formula & symmetry & method & remark & result \\
\hline
Ba$_4$LaY$_7$Pt$_{12}$ & I4/mmm, tetragonal & ML-r²SCAN & - & unscreened plasma frequency 3.7 eV \\
Nd$_2$O$_2$Te(102) with a SrPd$_2$(111) overlayer & - & ML-r²SCAN+rVV10 with HSE06 band edges & this method failed a lab check; 4f levels left out & Schottky barrier Φ$_n$ 0.7 eV \\